Machine-learning estimates.

compound	space group	method	result
LiFe2TeO6	Cc	ML-r2SCAN+U shifted to the HSE06 gap	refractive index at 589 nm 2.21
Cu3Ir5	R32	ML-r2SCAN	longitudinal speed of sound 4.96 km/s
Ta4SiSb2	I4/mcm	ML-r2SCAN	imaginary part of the interband dielectric function at 5 eV 13.0
MgSr7	Fm-3m	ML-r2SCAN	solar absorptivity of the opaque material 29.6 %
Ga16Sb7AsN8	P-42_1m	ML-HSE06	total magnetic moment per atom 0.000 μB/atom
NiSO4	Cmcm	ML-r2SCAN+U shifted to the HSE06 gap	long-wavelength refractive-index anisotropy 0.0255
SrTiO3(001) [Pnma] on CuInSe2(110) [I-42d]	-	ML-r2SCAN+rVV10	closest atomic contact across the interface 2.09 Å
SnSr3O	Pm-3m	ML-r2SCAN+rVV10	real part ε1 of the complex permittivity for 633 nm light 9.9
Zn2TeS	P4_2/mbc	ML-r2SCAN	estimated V(dE_g/dV) -2.09 eV
Bi2Rb3Cl9	P-3m1	ML-r2SCAN+rVV10 and r2SCAN	Fröhlich coupling constant α for holes 6.5
Ba3Sr2Ca4	C2/m	ML-r2SCAN	absorption cross section per particle volume (C_abs/V) for a small sphere immersed in water, 700 to 1350 nm 7.60 μm²/μm³
RhAlSr3O6	R-3c	ML-r2SCAN	Poisson's ratio 0.271